# Output of a DFT surrogate for possibly hypothetical materials (not first-principles results)

When a carbon atom occupying a selenium lattice site ($\mathrm{C_{Se}}$) in ullmannite-type BiIrSe is calculated with ML-r2SCAN with HSE06 band edges (remark: further charges may be stable), the (0/1-) level relative to the valence band maximum is 0.9 eV. We ran ML-r2SCAN with HSE06 band edges on a vacancy on the gold sublattice ($\mathrm{V_{Au}}$) in Au$_6$As$_4$S$_9$ (P1) (remark: further charges may be stable) and found that its (0/1-) level relative to the valence band maximum is 0.1 eV. When Nb on Sn's site in CdAg5SnB3S10 (Pmmn) is calculated with ML-r2SCAN with HSE06 band edges (remark: further charges may be stable), the (0/1-) level relative to the valence band maximum is 1.6 eV. When a vacancy on the sulfur sublattice ($\mathrm{V_{S}}$) in SnPS (Pnna) is calculated with ML-DD-RSH-CAM (remark: further charges may be stable), the (0/1-) level relative to the valence band maximum is 1.9 eV. We ran ML-DFT-HSE06 on B on Al's site in Ag2Al2SeS3 (C2) (remark: further charges may be stable) and found that its (0/1-) level relative to the valence band maximum is 2.6 eV. We ran ML-DFT-HSE06 on Br on Se's site in Ga2Se3 (Cc) (remark: further charges may be stable) and found that its (0/1-) level relative to the valence band maximum is 1.8 eV. We ran ML-DFT-HSE06 on the oxygen self-interstitial ($\mathrm{O_{i}}$) in Sc$_2$SnO$_5$ (P-1) (remark: further charges may be stable) and found that its (0/1-) level relative to the valence band maximum is 2.5 eV. When Ca on Ir's site in CaIr2O4 (Imma) is calculated with ML-r2SCAN with HSE06 band edges (remark: further charges may be stable), the (0/1-) level relative to the valence band maximum is 0.4 eV. When a vacancy on the nitrogen sublattice ($\mathrm{V_{N}}$) in MgSiN$_2$ (Pna2$_1$) is calculated with ML-r2SCAN with HSE06 band edges (remark: further charges may be stable), the (0/1-) level relative to the valence band maximum is 4.2 eV. We ran ML-DD-RSH-CAM on an indium antisite on the fluorine site ($\mathrm{In_{F}}$) in LiTl$_2$InF$_6$ (Fm-3m) (remark: further charges may be stable) and found that its (0/1-) level relative to the valence band maximum is 4.8 eV. We ran ML-DFT-HSE06 on a tellurium atom occupying an arsenic lattice site ($\mathrm{Te_{As}}$) in Ba$_2$SrAs$_4$ (Fdd2) (remark: further charges may be stable) and found that its (0/1-) level relative to the valence band maximum is 0.8 eV. When a silicon atom occupying a mercury lattice site ($\mathrm{Si_{Hg}}$) in K$_2$MgHgF$_6$ (Fm-3m) is calculated with ML-DFT-HSE06 (remark: further charges may be stable), the (0/1-) level relative to the valence band maximum is 4.8 eV. When Ag vacancy in Ag2Ga2OSe3 (C2) is calculated with ML-DD-RSH-CAM (remark: further charges may be stable), the (0/1-) level relative to the valence band maximum is 0.1 eV. We ran ML-DFT-r2SCAN on a molybdenum atom occupying a rhodium lattice site ($\mathrm{Mo_{Rh}}$) in Rh$_2$O$_3$ (C2/m) (remark: further charges may be stable) and found that its (0/1-) level relative to the valence band maximum is 2.1 eV. When a beryllium antisite on the nitrogen site ($\mathrm{Be_{N}}$) in Be$_4$ThN$_4$ (I4/m) is calculated with ML-r2SCAN with HSE06 band edges (remark: further charges may be stable), the (0/1-) level relative to the valence band maximum is 2.2 eV. We ran ML-r2SCAN with HSE06 band edges on a nickel atom occupying a silicon lattice site ($\mathrm{Ni_{Si}}$) in BaSiN$_2$ (Cmce) (remark: further charges may be stable) and found that its (0/1-) level relative to the valence band maximum is 1.3 eV. When a germanium atom occupying a phosphorus lattice site ($\mathrm{Ge_{P}}$) in Ag$_4$SiP$_8$ (I4$_1$/a) is calculated with ML-DFT-HSE06 (remark: further charges may be stable), the (0/1-) level relative to the valence band maximum is 0.2 eV. We ran ML-DD-RSH-CAM on an interstitial hydrogen atom ($\mathrm{H_{i}}$) in Al$_2$TiO$_5$ (Cmcm) (remark: further charges may be stable) and found that its (0/1-) level relative to the valence band maximum is 5.6 eV. We ran ML-PBE0 on a platinum atom occupying a gallium lattice site ($\mathrm{Pt_{Ga}}$) in Ga$_2$O$_3$ (C2/m) (remark: further charges may be stable) and found that its (0/1-) level relative to the valence band maximum is 4.4 eV. When a vacancy on the silver sublattice ($\mathrm{v_{Ag}}$) in AgVS$_2$ (P-4m2) is calculated with ML-r2SCAN with HSE06 band edges (remark: further charges may be stable), the (0/1-) level relative to the valence band maximum is 0.2 eV. When a vacancy on the tellurium sublattice ($\mathrm{V_{Te}}$) in Ag$_3$NbSe$_2$Te$_2$ (Cmm2) is calculated with ML-DD-RSH-CAM (remark: further charges may be stable), the (0/1-) level relative to the valence band maximum is 1.9 eV. We ran ML-DD-RSH-CAM on a lithium atom occupying a zinc lattice site ($\mathrm{Li_{Zn}}$) in Rb$_2$ZnH$_4$ (Pnma) (remark: further charges may be stable) and found that its (0/1-) level relative to the valence band maximum is 2.7 eV. We ran ML-DD-RSH-CAM on P vacancy in Sr3Al2P4 (C2/c) (remark: further charges may be stable) and found that its (0/1-) level relative to the valence band maximum is 1.8 eV. When a lithium atom occupying a cadmium lattice site ($\mathrm{Li_{Cd}}$) in ordered Mg$_{0.5}$Cd$_{0.5}$As$_2$ (F222) is calculated with ML-DD-RSH-CAM (remark: further charges may be stable), the (0/1-) level relative to the valence band maximum is 0.0 eV.